Properties predicted by machine learning for real and hypothetical materials

Within ML-r²SCAN+rVV10, the Ca<sub>3</sub>SnN (11-20) surface (P6<sub>3</sub>/mmc) is found to have a work function of 2.60 eV.

the ScIn<sub>2</sub>Ge (131) surface (Cmcm) was studied in ML-r²SCAN, where its work function equals 4.07 eV.

the CaEr<sub>4</sub>Ge<sub>4</sub> (201) surface (Pnma) was studied in ML-r²SCAN, where its work function equals 3.33 eV.

Within ML-r²SCAN, the SrTiGe<sub>4</sub> (001) surface (Immm) is found to have a work function of 2.32 eV.